ML-r2SCAN+rVV10 with HSE06 band edges predicts that MgCl2(0001) (P-3m1) on PbO(100) (Pbcm) has a hole barrier from MgCl2 into PbO of -3.43 eV.

ML-r2SCAN+rVV10 with HSE06 band edges gives ZnTe(100) (F-43m) on BaSnO3(100) (Pm-3m), lattice match 2 a hole barrier from ZnTe into BaSnO3 of 2.28 eV.

ML-r2SCAN+rVV10 with HSE06 band edges gives RbHoO2(10-14) (R-3m) on InPO4(001) (Cmcm) (remark: 4f levels left out) a hole barrier from RbHoO2 into InPO4 of 0.35 eV.

ML-r2SCAN+rVV10 with HSE06 band edges predicts that Mg2Si(110) (Fm-3m) on Ga2AsP(112) (P-4m2) [zincblende (110)] has a hole barrier from Mg2Si into Ga2AsP of 0.40 eV.

ML-r2SCAN+rVV10 with HSE06 band edges predicts that LiCl(100) (Fm-3m) on Ge(111) (Fd-3m) has a hole barrier from LiCl into Ge of -3.68 eV.

ML-r2SCAN+rVV10 with HSE06 band edges gives KBr(100) (Fm-3m) on IrF3(01-12) (R-3c) a hole barrier from KBr into IrF3 of -1.09 eV.

ML-r2SCAN+rVV10 with HSE06 band edges gives La2SiO5(010) (P21/c) on Gd2O3(110) (Ia-3) (remark: 4f levels left out) a hole barrier from La2SiO5 into Gd2O3 of -0.28 eV.

ML-r2SCAN+rVV10 with HSE06 band edges gives LiCl(100) (Fm-3m) on Rb2PtS2(011) (Immm), lattice match 2 a hole barrier from LiCl into Rb2PtS2 of -3.81 eV.

ML-r2SCAN+rVV10 with HSE06 band edges predicts that Ge(110) (Fd-3m) on TiO2(101) (I41/amd) has a hole barrier from Ge into TiO2 of 3.33 eV.

ML-r2SCAN+rVV10 with HSE06 band edges gives BAs(110) (F-43m) on Ga2AsP(100) (P-4m2) [zincblende (110)] a hole barrier from BAs into Ga2AsP of 0.40 eV.

ML-r2SCAN+rVV10 with HSE06 band edges predicts that Fm-3m MgO(100) on Pca21 ZrO2(110) has a hole barrier from MgO into ZrO2 of 0.09 eV.

ML-r2SCAN+rVV10 with HSE06 band edges predicts that P41212 TeO2(101) on Pnnm OsP2(010) has a hole barrier from TeO2 into OsP2 of -1.45 eV.

ML-r2SCAN+rVV10 with HSE06 band edges predicts that LaOCl(001) (P4/nmm) on AgScSe2(10-14) (P-3m1), lattice match 2 has a hole barrier from LaOCl into AgScSe2 of -2.98 eV.

ML-r2SCAN+rVV10 with HSE06 band edges predicts that R-3m Sr2NI(10-14) on Immm RbO(001) has a hole barrier from Sr2NI into RbO of -1.39 eV.

ML-r2SCAN+rVV10 with HSE06 band edges gives Cu2SnS3(010) (Cc) on WSe2(0001) (P63/mmc) a hole barrier from Cu2SnS3 into WSe2 of -0.33 eV.

ML-r2SCAN+rVV10 with HSE06 band edges predicts that I-42d CuAlS2(110) on P42/mnm MgTa2O6(100) has a hole barrier from CuAlS2 into MgTa2O6 of 2.88 eV.

ML-r2SCAN+rVV10 with HSE06 band edges predicts that SiS2(010) (Ibam) on RbAu(110) (Pm-3m) has a hole barrier from SiS2 into RbAu of -3.56 eV.

ML-r2SCAN+rVV10 with HSE06 band edges gives KI(100) (Fm-3m) on Y6WO12(11-20) (R-3) a hole barrier from KI into Y6WO12 of 0.26 eV.

ML-r2SCAN+rVV10 with HSE06 band edges gives NaErS2(10-14) (R-3m) on CuGaSe2(110) (I-42d) (remark: 4f levels left out) a hole barrier from NaErS2 into CuGaSe2 of -1.49 eV.

ML-r2SCAN+rVV10 with HSE06 band edges predicts that CuRhO2(10-14) (R-3m) on SnF3(100) (Fm-3m) has a hole barrier from CuRhO2 into SnF3 of 1.37 eV.

ML-r2SCAN+rVV10 with HSE06 band edges gives Na2HgO2(001) (I4/mmm) on BeSe(100) (F-43m) a hole barrier from Na2HgO2 into BeSe of -1.44 eV.

ML-r2SCAN+rVV10 with HSE06 band edges predicts that Fm-3m Na2O(111) on Cm InGa3N4(010) [wurtzite (11-20)] has a hole barrier from Na2O into InGa3N4 of -0.58 eV.

ML-r2SCAN+rVV10 with HSE06 band edges predicts that MgSc2S4(110) (Fd-3m) on La2Hf2O7(110) (Fd-3m) has a hole barrier from MgSc2S4 into La2Hf2O7 of 1.28 eV.

ML-r2SCAN+rVV10 with HSE06 band edges predicts that Cu2CdGeTe4(001) (I-42m) on LaAlO3(01-12) (R-3c) has a hole barrier from Cu2CdGeTe4 into LaAlO3 of 2.14 eV.

ML-r2SCAN+rVV10 with HSE06 band edges predicts that C(110) (Fd-3m) on CoF2(100) (P42/mnm) has a hole barrier from C into CoF2 of 0.51 eV.

ML-r2SCAN+rVV10 with HSE06 band edges predicts that GeS(001) (Pnma) on SnO2(100) (P42/mnm) has a hole barrier from GeS into SnO2 of 3.06 eV.

ML-r2SCAN+rVV10 with HSE06 band edges predicts that ZnS(110) (F-43m) on KHoSe2(10-11) (R-3m) (remark: 4f levels left out) has a hole barrier from ZnS into KHoSe2 of -0.88 eV.

ML-r2SCAN+rVV10 with HSE06 band edges predicts that ZnGeO3(0001) (R-3) on MgAl2O4(111) (Fd-3m) has a hole barrier from ZnGeO3 into MgAl2O4 of -0.83 eV.

ML-r2SCAN+rVV10 with HSE06 band edges predicts that SnSe(010) (Cmcm) on CuInTe2(103) (I-42d) has a hole barrier from SnSe into CuInTe2 of 0.12 eV.

ML-r2SCAN+rVV10 with HSE06 band edges gives RbDyS2(11-20) (R-3m) on BiOF(001) (P4/nmm) (remark: 4f levels left out) a hole barrier from RbDyS2 into BiOF of 2.31 eV.

ML-r2SCAN+rVV10 with HSE06 band edges predicts that Cs2ZrCl6(110) (Fm-3m) on Si2N2O(100) (Cmc21), lattice match 2 has a hole barrier from Cs2ZrCl6 into Si2N2O of 0.04 eV.

ML-r2SCAN+rVV10 with HSE06 band edges gives La2Si2O7(011) (P21/c) on Sb2Te3(0001) (R-3m) a hole barrier from La2Si2O7 into Sb2Te3 of -1.34 eV.